Estimated by a model fitted to DFT

## P6_3/mmc Zr(0001) on a Pnma ZrPtGe(100) substrate
surrogate r2SCAN+rVV10 results
work of interfacial separation: 3.85 J m⁻²

## P2_1/c MoO2(010) on an I4/mcm Mo5Si3(110) substrate
surrogate r2SCAN+rVV10 results
work of interfacial separation: 2.83 J m⁻²

## P6_3/mcm Zr5Al3C(0001) on a P-6m2 WN(10-10) substrate
surrogate r2SCAN+rVV10 results
work of interfacial separation: 2.78 J m⁻²

## Im-3m Na(111) on a Pm-3m YPd3(111) substrate
surrogate r2SCAN+rVV10 results
work of interfacial separation: 1.51 J m⁻²

## Cr(110) on ScN(001)
surrogate r2SCAN+rVV10 results
remark: this method failed its lab check
work of separation (WoS): 2.04 J m⁻²

## P2_1/c As2Se3(010) on a Pm-3m BaZrO3(100) substrate
surrogate r2SCAN+rVV10 results
work of interfacial separation: 0.46 J m⁻²

## Li(110) on TiSi-ended Ti5Si3(0001) (Mn5Si3 structure)
surrogate r2SCAN+rVV10 results
remark: this method has passed no lab check, and failed one on pairs that react
work of separation (WoS): 1.79 J m⁻²

## P-62m Pd2Si(11-21) on a P6_3/mmc Ti3Al(10-10) substrate
surrogate r2SCAN+rVV10 results
work of interfacial separation: 3.86 J m⁻²

## C2221 Y3TaO7(110) on R-3m YOF(0001)
surrogate r2SCAN+rVV10 results
work of interfacial separation: 1.75 J m⁻²

## I4/m Hf5Te4(110) on an I4/m Zr5Te4(110) substrate
surrogate r2SCAN+rVV10 results
work of interfacial separation: 1.36 J m⁻²

## P6_3/mmc AlTi4N3(0001) on a F-43m ZnTe(111)A substrate
surrogate r2SCAN+rVV10 results
remark: this method failed a lab check: work of separation
work of interfacial separation: 2.3 J m⁻²

## Re(0001) on TiSi-ended Ti5Si3(10−11) (Mn5Si3 structure)
surrogate r2SCAN+rVV10 results
remark: this method has passed no lab check, and failed one on pairs that react
work of separation (WoS): 3.97 J m⁻²

## P6/mmm CoSn(0001) on a Fd-3m HfMo2(111) substrate
surrogate r2SCAN+rVV10 results
work of interfacial separation: 5.02 J m⁻²

## Pm-3m MgAu(100) on a Fm-3m RbI(100) substrate
surrogate r2SCAN+rVV10 results
remark: this method failed a lab check: work of separation
work of interfacial separation: 0.44 J m⁻²

## Pmmn Cu3Sn(100) on an I-42d CuInSe2(101) substrate
surrogate r2SCAN+rVV10 results
remark: this method failed a lab check: work of separation
work of interfacial separation: 0.95 J m⁻²

## Pm-3m HoMg(110) on I4/mmm ZrH2(101)
surrogate r2SCAN+rVV10 results
work of interfacial separation: 2.02 J m⁻²

## Cmcm SrSn(001) on Fm-3m Pb(100)
surrogate r2SCAN+rVV10 results
work of interfacial separation: 0.86 J m⁻²

## P4/mmm TiAl(110) on a Cmcm Pd3Te2(110) substrate
surrogate r2SCAN+rVV10 results
work of interfacial separation: 3.13 J m⁻²

## R-3m Ba3P2O8(0001) on a C2/m NiPS3(001) substrate
surrogate r2SCAN+rVV10 results
work of interfacial separation: 0.37 J m⁻²

## Cu3Au(111) on Si-terminated V3Si(111)
surrogate r2SCAN+rVV10 results
remark: this method has passed no lab check, and failed one on pairs that react
work of separation (WoS): 3.25 J m⁻²

## Fm-3m BaSe(100) on a P4_2/mnm ZnF2(101) substrate
surrogate r2SCAN+rVV10 results
work of interfacial separation: 0.8 J m⁻²

## Pm-3m FeNi3(110) on Fd-3m CoCr2O4(110)
surrogate r2SCAN+rVV10 results
remark: this method failed a lab check: work of separation
work of interfacial separation: 1.8 J m⁻²

## Fm-3m HgF2(110) on Fm-3m K2PtCl6(110)
surrogate r2SCAN+rVV10 results
work of interfacial separation: 0.23 J m⁻²

## P6222 NbGe2(0001) on P-3m1 MgAl2C2(0001)
surrogate r2SCAN+rVV10 results
remark: this method failed a lab check: work of separation
work of interfacial separation: 1.75 J m⁻²